Surrogate-model predictions

## B13C2 (0001) (R-3m)/CaMg2Sb2 (0001) (P-3m1) interface
surrogate r2SCAN+rVV10 results
remark: this method failed a lab check: work of separation
ideal work of separation: 1.8 J m-2

## Pnma IrSi(101) on Im-3m V(100)
surrogate r2SCAN+rVV10 results
ideal work of separation: 4.4 J m-2

## iridium monosilicide (011) (Pnma)/HoHg (111) (Pm-3m) interface
surrogate r2SCAN+rVV10 results
ideal work of separation: 3.1 J m-2

## Pd3Te2 (010) (Cmcm)/thorium monotelluride (111) (Pm-3m) interface
surrogate r2SCAN+rVV10 results
ideal work of separation: 2.9 J m-2

## tin (101) (I41/amd)/AuSn4 (001) (Ccce) interface
surrogate r2SCAN+rVV10 results
ideal work of separation: 1 J m-2

## Pnnm Bi2O2S(021) on P3121 Te(10-10)
surrogate r2SCAN+rVV10 results
ideal work of separation: 0.3 J m-2

## yttrium tetraboride (110) (P4/mbm)/Ir2Si (001) (Pnma) interface
surrogate r2SCAN+rVV10 results
ideal work of separation: 4.1 J m-2

## I4/mcm CuAl2(211) on P4/mmm MnGa(001)
surrogate r2SCAN+rVV10 results
ideal work of separation: 3.4 J m-2

## ScPt3 (110) (Pm-3m)/palladium (111) (Fm-3m) interface
surrogate r2SCAN+rVV10 results
ideal work of separation: 3.7 J m-2

## nickel (111) (Fm-3m)/gadolinium vanadate (100) (I41/amd) interface
surrogate r2SCAN+rVV10 results
remark: this method failed a lab check: work of separation
ideal work of separation: 1.1 J m-2

## iridium (001)/α-silicon nitride-type silicon nitride (0001) interface
surrogate r2SCAN+rVV10 results
remark: this method failed its lab check
ideal work of separation: 2.3 J m-2

## tin dioxide (110) (P42/mnm)/cadmium oxide (100) (Fm-3m) interface
surrogate r2SCAN+rVV10 results
ideal work of separation: 1.7 J m-2

## Bi2GeO5 (100) (Cmc21)/antimony trisulfide (100) (Pnma) interface
surrogate r2SCAN+rVV10 results
ideal work of separation: 0.3 J m-2

## gold (111) (Fm-3m)/Mo3B2 (110) (P4/mbm) interface
surrogate r2SCAN+rVV10 results
ideal work of separation: 3.7 J m-2

## Ba(110) on BeO(11−20) (wurtzite structure)
surrogate r2SCAN+rVV10 results
remark: this method failed a lab check: a work of adhesion's change between two substrates
ideal work of separation: 0.5 J m-2

## Co2FeAl (111) (Fm-3m)/Zr2Se (100) (Pnnm) interface
surrogate r2SCAN+rVV10 results
ideal work of separation: 3 J m-2